## hexagonal LaGa$_{2}$(10-11) contact on rhombohedral RbSmO$_{2}$(0001)
ML-r²SCAN+rVV10 with HSE06 band edges results
remark: this method failed a lab check; 4f levels left out
barrier height Φ$_{Bn}$: 4.19 eV

## cubic LuS(100) contact on cubic LiF(100)
ML-r²SCAN+rVV10 with HSE06 band edges results
remark: this method failed a lab check
barrier height Φ$_{Bn}$: 3.97 eV

## hexagonal Nb$_{2}$GaC(0001) contact on tetragonal AgInS$_{2}$(101)
ML-r²SCAN+rVV10 with HSE06 band edges results
remark: this method failed a lab check
barrier height Φ$_{Bn}$: 0.18 eV

## hexagonal Y$_{5}$Si$_{3}$(0001) contact on rhombohedral NaErS$_{2}$(10-14)
ML-r²SCAN+rVV10 with HSE06 band edges results
remark: this method failed a lab check; 4f levels left out
barrier height Φ$_{Bn}$: 0.34 eV

## hexagonal Re(0001) contact on rhombohedral NaHoS$_{2}$(10-14)
ML-r²SCAN+rVV10 with HSE06 band edges results
remark: this method failed a lab check; 4f levels left out
barrier height Φ$_{Bn}$: 0.55 eV

## cubic LaMg$_{2}$(111) contact on cubic Rb$_{2}$S(111)
ML-r²SCAN+rVV10 with HSE06 band edges results
remark: this method failed a lab check
barrier height Φ$_{Bn}$: 0.11 eV

## P-3m1 Ni2In3(0001) on Fm-3m SrF2(111)
ML-r²SCAN+rVV10 with HSE06 band edges results
remark: this method failed a lab check
barrier height Φ$_{Bn}$: 2.90 eV

## cubic Mo$_{3}$Ga(110) contact on orthorhombic SrCaSi(001)
ML-r²SCAN+rVV10 with HSE06 band edges results
remark: this method failed a lab check
barrier height Φ$_{Bn}$: 0.39 eV